Machine-learning estimates, not calculations

| Crystal | Symmetry | Case | Method | Remark | Result |
|---|---|---|---|---|---|
| monoclinic HfO2 | - | complex of a Nb_Hf substitution and interstitial F | ML-estimated HSE06 | shallow levels aren't counted | transition level for -1/-2 relative to the VBM 4.68 eV |
| SiO2 | - | I_i in the +3 charge state, α-quartz | ML-estimated r2SCAN | - | migration barrier 0.71 eV |
| 2H-WS2 | - | single Sc atom replacing W and the Be_i defect side by side | estimated HSE06 | - | reaction energy gain for Sc_W(-2) + Be_i(+2) → Sc_W–Be_i(0) 2.27 eV |
| rhombohedral LaAlO3 | - | Li on the Al sublattice and B occupying one La site on neighbouring sites | surrogate HSE06 | shallow levels aren't counted | transition level for -1/-2 relative to the VBM 1.26 eV |
| HfZrO4 | Pc | Be on Hf's site next to interstitial O, an ordered alloy | surrogate HSE06 | - | binding energy at E_F = mid-gap 0.1 eV |
| silicon | - | Zr at a site normally held by Si in the first coordination shell of Sb substituting for Si | estimated HSE06 | - | neutral-state association energy 0.12 eV |
| wurtzite AlN | - | Y on the Al sublattice and the O_N substitutional defect side by side | ML-HSE06 | shallow levels aren't counted | transition level above valence band (0/-1) 4.95 eV |
| monoclinic ZrO2 | P21/c | complex of a carbon atom occupying a zirconium site and substitutional tantalum on the zirconium sublattice | ML-estimated HSE06 | shallow levels aren't counted | location of ε(+4/+3) above the valence band edge 0.23 eV |